Values estimated by a neural network for materials that may not exist (not calculations):

When Be (0001)/berlinite-structured AlPO4 (10−12) is calculated with ML-r2SCAN+rVV10 with HSE06 band edges, the electron barrier height is 3.09 eV.